Predictions of a model fitted to DFT for possibly hypothetical materials (not simulated directly)

We ran ML-r2SCAN+rVV10 on YAsTe (space group Pnma) (T = 300 K) and found that its isochoric heat capacity is 1.58 MJ/(m³ K). When Sr2AlGeP (space group P21/m) (at 300 K) is calculated with ML-r2SCAN, the isochoric heat capacity is 1.34 MJ/(m³ K). We ran ML-r2SCAN on M-SmTaO$_4$ (T = 300 K) and found that its isochoric heat capacity is 2.49 MJ/(m³ K). We ran ML-r2SCAN on CaRhTeO$_6$ (space group C2/c) (T = 300 K) and found that its isochoric heat capacity is 2.41 MJ/(m³ K). We ran ML-r2SCAN on Ag2MgSnS4 (space group I-42m) (at 300 K) and found that its isochoric heat capacity is 1.59 MJ/(m³ K). We ran ML-r2SCAN on NaSmP$_4$O$_{12}$ (space group C2/c) (T = 300 K) and found that its isochoric heat capacity is 2.07 MJ/(m³ K). When Mg$_2$ZnNb$_2$S$_8$ (space group C2/c) (T = 300 K) is calculated with ML-r2SCAN+U, the isochoric heat capacity is 1.79 MJ/(m³ K). We ran ML-r2SCAN on Mg$_2$TeS (space group Cm) (T = 300 K) and found that its isochoric heat capacity is 1.34 MJ/(m³ K).